According to ML-r2SCAN+U, Vac_O⁰ in ordered inverse spinel manganese orthotitanate (O-rich) has a defect formation energy of 5.6 eV.
According to ML-r2SCAN+rVV10 with HSE06 band edges, Ir(001) on AlN(10−10) (wurtzite structure) has an electron barrier of 3.4 eV.
At the ML-r2SCAN+rVV10 with HSE06 band edges level, I4/m Hf₅Te₄(110)/R-3c Cr₂O₃(10-11) (remark: this method failed a lab check) shows an electron barrier of 1.6 eV.
At the ML-HSE06 on a learned potential's paths level, S interstitial migration in anticotunnite disodium sulfide (path: the easiest) shows a migration barrier of 0.5 eV.
According to ML-HSE06, Kᵢ in KAsSe₂ [Cc, No. 9] (remark: further charges may be stable) has a transition level above valence band (+1/0) of 1.7 eV.
At the ML-r2SCAN+rVV10 with HSE06 band edges level, a C2/c Y₂GeO₅(110)/F-43m AlAs(111)A junction shows a valence offset (film less substrate) of -3.3 eV.
At the ML-r2SCAN with HSE06 band edges level, TaNi2Ga on Si(001) (remark: this method failed a lab check) shows an electron barrier of 0.5 eV.
According to ML-r2SCAN+rVV10 with HSE06 band edges, Fm-3m NdSb(100) on P21/c Bi2O3(010) (remark: this method failed a lab check; 4f levels left out) has an electron barrier of 0.6 eV.
According to ML-HSE06, Zn_Li in Li₂Zn₃O₄ [P-4m2, No. 115] (remark: further charges may be stable) has a transition level above valence band (+1/0) of 3.2 eV.
According to ML-r²SCAN, Ta₄GaC₂S [P-6m2, No. 187] has a shear modulus of 121 GPa.
According to ML-HSE06, Si₂Ag₄Se₃S₃(021) surface [Cmcm, No. 63] (from the bulk band edges) has an ionization energy of 6.0 eV.
According to ML-r2SCAN+rVV10 with HSE06 band edges, a Fm-3m MgS(100)/Fm-3m CsF(100) junction has a valence offset (film less substrate) of 3.7 eV.
According to ML-r²SCAN, LiTlHgF6 [P-31c] has an estimated band gap of 2.2 eV.
According to ML-r²SCAN, Vac_Sc⁰ in Sc₅Ru₄B₄ [I4/m, No. 87] (Sc-rich) has a defect formation energy of 3.5 eV.
At the ML model of a dielectric-dependent hybrid+SOC level, a β-Al₁.₅In₀.₂₅Ga₀.₂₅O₃/β-(AlₓGa₁₋ₓ)₂O₃ (x = 0.375) heterostructure, pseudomorphic on β-Al₀.₇₅Ga₁.₂₅O₃(010) (remark: this method failed a lab check) shows an electron barrier from the first layer into the second of -0.2 eV.
According to ML-r2SCAN+rVV10, C16H20N2O8 [P-1] has a hole mass of 9 m_e.
According to ML-HSE06 on a learned potential's paths, vacancy-mediated Zn self-diffusion in ZnHf₂O₅ [Cmce, No. 64] (ion charge: 2, path: the easiest) has a migration barrier of 1.1 eV.
According to ML-r²SCAN, NbGa2Fe3Pd15Au3 [Cm] has a plasma frequency of 3.1 eV.
According to ML-r2SCAN+rVV10, C₄H₄O₅N [P-1, No. 2] has a mean electron mass of 6 m_e.
At the ML-r2SCAN+rVV10 level, KPbSb [C2, No. 5] shows a shear modulus of 9 GPa.
At the ML-r2SCAN with HSE06 band edges level, Au₅Sn on β-Ga₂O₃(001) (remark: this method failed a lab check) shows an electron barrier of 1.0 eV.
At the ML-r2SCAN+rVV10 level, Li2MgGeTeSe3 [Cm] shows a hole mass of 0.8 m_e.
According to an ML model of a learned potential, Te-Si-Se-Ga glass (10 at.% Si, 10 at.% Se and 8 at.% Ga, balance Te) has a density of 5.1 g/cm³.
According to ML-r2SCAN+U, FeNb₂O₆ (ferrous niobate) [P4₂/mnm, No. 136] (remark: without LO-TO splitting) has a top optical phonon of 837 cm-1.